Estimated by a model fitted to DFT

monoclinic ordered Hf$_{0.5}$Zr$_{0.5}$O$_2$ (No. 7), complex formed by a substitutional calcium impurity at the hafnium site and a substitutional calcium impurity at the zirconium site, ordered alloy phase / estimated hybrid DFT (HSE06) (remark: shallow levels aren't counted) / charge-state transition level (4−/2−) referenced to the VBM 1.71 eV
rutile germania, complex formed by a substitutional gallium impurity at the germanium site and a substitutional zinc impurity at the germanium site / ML-hybrid DFT (HSE06) (remark: shallow levels aren't counted) / charge-state transition level (3−/2−) referenced to the VBM 1.8 eV
4H-SiC (P63mc), Mg on Si's site next to Ta on C's site / ML-hybrid DFT (HSE06) (remark: shallow levels aren't counted) / charge-state transition level (+/2+) referenced to the VBM 0.22 eV
m-zirconium dioxide, complex formed by a substitutional strontium impurity at the zirconium site and cobalt in an interstitial position / ML-predicted hybrid DFT (HSE06) (remark: shallow levels aren't counted) / charge-state transition level (2−/−) referenced to the VBM 4.32 eV